compound, symmetry, system, theory, remark, result
ordered ZnSe₀.₂₅S₀.₇₅, #160, "point defect Li_Zn, in the growth that favours it most", ML-r2SCAN+rVV10 with HSE06 band edges, further charges may be stable, formation energy with the Fermi level at midgap -0.3 eV
BeGeAsP, #9, point defect Ni_Ge, "an ML model of the study of a defect (r2SCAN, against HSE06's band edges)", further charges may be stable, E_f(defect) at EF = (EV + EC)/2 for the most favorable chemical potentials 1.7 eV